Machine-learning estimates, not calculations

Calculations on a vacancy left by a missing B atom as a nearest neighbour of Sb on the B sublattice in h-BN (P63/mmc) with ML-estimated HSE06 (remark: shallow levels aren't counted) yield a +1/0 level relative to the VBM of 2.39 eV.